Estimated by a model fitted to DFT

surrogate r²SCAN+rVV10 run on R-3c InBO3(10-11) on Pna21 MgSiN2(010) finished: work per unit area to separate the interface into two free surfaces = 1.7 J/m²
surrogate r²SCAN+rVV10 run on MoSi-terminated Mo3Si(001)–Al(111) interface (remark: this method has passed no lab check, and failed one on pairs that react) finished: reversible work per unit area to separate the interface into two free surfaces = 3.2 J/m²
surrogate r²SCAN+rVV10 run on MgAg(111) grown on GaP(111)B (remark: this method failed a lab check: work of separation) finished: work per unit area to separate the interface into two free surfaces = 2 J/m²
surrogate r²SCAN+rVV10 run on NiB(111) grown on LaPd3(100) finished: work per unit area to separate the interface into two free surfaces = 3.2 J/m²